* Mn2AlV6NiRh7 (space group P31m): ML-revTPSS mean atomic volume 13.1 A^3/atom
* Ca2PZn3 (space group Cmmm): ML-r²SCAN mean atomic volume 20.3 A^3/atom
* Cs₂Ga₂O₃(O₂) (space group Cm): ML-r2SCAN+rVV10 mean atomic volume 18.8 A^3/atom
* LiBiSSe (space group R3m): ML-PBEsol mean atomic volume 22.3 A^3/atom